Output of a DFT surrogate for known or invented materials.

When Hf5TaB10Pd in P4/mmm is calculated with ML-DFT-r2SCAN, the cohesive energy including spin-orbit coupling is 7.0 eV/atom.